Estimates for ideal, clean interfaces

ML-predicted r2SCAN+rVV10 predicts that Fd-3m Ge(110) on Fm-3m SrS(100) has a work of separation of 0.5 J m⁻².
ML-predicted r2SCAN+rVV10 gives NdB6 (111) covered by Al (100) a work of separation of 1.36 J m⁻².
ML-predicted r2SCAN+rVV10 predicts that SrNbO3 (100) covered by NiB (110) has a work of separation of 2.99 J m⁻².
ML-predicted r2SCAN+rVV10 gives Pnma Nb2C(100) on Immm LiC(112) (remark: this method failed a lab check: work of separation) a work of separation of 1.96 J m⁻².
ML-predicted r2SCAN+rVV10 predicts that Pm-3m ZrRu(100) on I41/amd Mo2N(001) has a work of separation of 3.91 J m⁻².
ML-predicted r2SCAN+rVV10 gives SrMg2As2 (0001) covered by TaGe2 (0001) (remark: this method failed a lab check: work of separation) a work of separation of 1.2 J m⁻².
ML-predicted r2SCAN+rVV10 predicts that NiSi (011) covered by Ti3AlN (100) has a work of separation of 2.94 J m⁻².
ML-predicted r2SCAN+rVV10 gives a V (110)/Sn-ended Zr2SnC (0001) stack (remark: this method has passed no lab check, and failed one on pairs that react) a work of separation of 3.69 J m⁻².
ML-predicted r2SCAN+rVV10 predicts that trigonal La2O3 (01-11) covered by Ti2O (0001) (remark: this method failed a lab check: work of separation) has a work of separation of 1.93 J m⁻².
ML-predicted r2SCAN+rVV10 gives P21/c Pd7Se2(10-1) on I41/a CaMoO4(001) (remark: this method failed a lab check: work of separation) a work of separation of 0.73 J m⁻².
ML-predicted r2SCAN+rVV10 gives YPt3 (111) covered by Pd4S (100) a work of separation of 3.48 J m⁻².
ML-predicted r2SCAN+rVV10 gives Pm-3m FeNi3(100) on Pnma SrSnO3(010) (remark: this method failed a lab check: work of separation) a work of separation of 2.59 J m⁻².
ML-predicted r2SCAN+rVV10 predicts that Fm-3m LiBr(100) on P4/nmm ThOS(001) has a work of separation of 0.81 J m⁻².
ML-predicted r2SCAN+rVV10 predicts that SrSnO3 (001) covered by ThNiSn (110) has a work of separation of 2.46 J m⁻².
ML-predicted r2SCAN+rVV10 gives Sb2Te3 (0001) covered by Hf5Te4 (110) (remark: this method failed a lab check: work of separation) a work of separation of 0.61 J m⁻².
ML-predicted r2SCAN+rVV10 predicts that R32 Ni3Se2(10-11) on Im-3m Cr(100) has a work of separation of 2.55 J m⁻².
ML-predicted r2SCAN+rVV10 gives Ar (100) covered by BeTe (100) a work of separation of 0.14 J m⁻².
ML-predicted r2SCAN+rVV10 gives CaTiO3 (010) covered by GeSe (100) a work of separation of 0.54 J m⁻².
ML-predicted r2SCAN+rVV10 gives TaO2 (110) covered by FeNi (101) a work of separation of 1.99 J m⁻².
ML-predicted r2SCAN+rVV10 predicts that monoclinic Ga2O3 (100) covered by NaF (100) has a work of separation of 0.38 J m⁻².
ML-predicted r2SCAN+rVV10 gives K (110) covered by LaZn (100) a work of separation of 0.73 J m⁻².
ML-predicted r2SCAN+rVV10 predicts that P213 RhSi(111) on Fm-3m Ir(111) has a work of separation of 4.13 J m⁻².
ML-predicted r2SCAN+rVV10 gives Pm-3m Ti3InN(100) on P63/mmc Tc(10-10) a work of separation of 4.39 J m⁻².
ML-predicted r2SCAN+rVV10 predicts that TaN (10-10) [P-6m2] covered by BaNb7O9 (001) has a work of separation of 1.94 J m⁻².
ML-predicted r2SCAN+rVV10 predicts that TiAl3 (112) covered by TbAs (100) has a work of separation of 1.58 J m⁻².
ML-predicted r2SCAN+rVV10 predicts that tetragonal YSi2 (001) covered by ZrN (100) has a work of separation of 1.86 J m⁻².
ML-predicted r2SCAN+rVV10 predicts that LaSe (100) covered by tetragonal YSi2 (103) has a work of separation of 1.15 J m⁻².
ML-predicted r2SCAN+rVV10 predicts that ScNi2 (111) covered by TbAs (100) has a work of separation of 2.36 J m⁻².
ML-predicted r2SCAN+rVV10 gives Zr3GeO8 (001) covered by MoGe2 (100) (remark: this method failed a lab check: work of separation) a work of separation of 0.99 J m⁻².
ML-predicted r2SCAN+rVV10 gives Ba(110) on YB-ended YB2(11−21) (aluminium diboride structure) (remark: this method has passed no lab check, and failed one on pairs that react) a work of separation of 1.72 J m⁻².
ML-predicted r2SCAN+rVV10 gives ZnSe (100) covered by LaCd (100) (remark: this method failed a lab check: work of separation) a work of separation of 2.63 J m⁻².
ML-predicted r2SCAN+rVV10 predicts that BAs (110) covered by NbIr (110) (remark: this method failed a lab check: work of separation) has a work of separation of 3.29 J m⁻².